A fitted model's guesses for possibly hypothetical materials

According to ML-r2SCAN with HSE06 band edges, Be on the Zn site in BeZnGe$_2$As$_4$ [I$\bar{4}$] (at the chemical potential limit most favorable to the defect) (remark: further charges may be stable) has a formation energy with Fermi level in mid gap of 0.0 eV.
At the ML-r2SCAN+rVV10 level, monolayer PtS2 on VTe2 shows a unrelaxed work of separation of 0.3 J/m².
According to ML-HSE06 with spin–orbit coupling, the junction between Zn$_x$Mg$_{1-x}$Se (x = 0.1875) and MgS$_{1-x}$Se$_x$ (x = 0.5625) on ZnSe(001) (remark: this method failed a lab check) has a hole barrier from the first layer into the second of 0.4 eV.
At the ML-r2SCAN+rVV10 with HSE06 band edges level, NaCl(100) contacted by TaB(010) (remark: this method failed a lab check) shows an electron barrier of 1.2 eV.